Learned estimates of DFT results for known or invented materials (not simulated directly)

Formula  Space group  Functional  Energy separation between the two highest valence bands [eV]
SrPbSe3  C2/m, #12  ML-r2SCAN+rVV10  0.31
Cs4TeO5  I4  ML-r²SCAN  0.02
silver niobate  P21/m, #11  ML-r²SCAN  0.09
Ca(HSeO3)2  P-1, #2  ML-r2SCAN+rVV10  0.11
Ba2P6O11  P-1  ML-r²SCAN  0.04
Y7AlTe16O44  P21/c, #14  ML-r²SCAN  0.00
C16H12N2O6Cd  P-1, #2  ML-r2SCAN+rVV10  0.04
Cs2CaCdSb2  P-4m2, #115  ML-r2SCAN+rVV10  0.00